Machine-learning estimates, not calculations

| Crystal | Symmetry | System | Method | Result |
|---|---|---|---|---|
| 4H-SiC | - | Al–Sr complex (Al(Si)–Sr(C)) | ML-HSE | Eb for Fermi level at the conduction band minimum (positive if bound) -1.08 eV |
| HfO2 | Pca21 | Si on O's site next to Sr on Hf's site | ML-estimated HSE | Eb for Si(O)^•••• + Sr(Hf)′′ -> (Si(O)-Sr(Hf))^•• (positive if bound) 2.35 eV |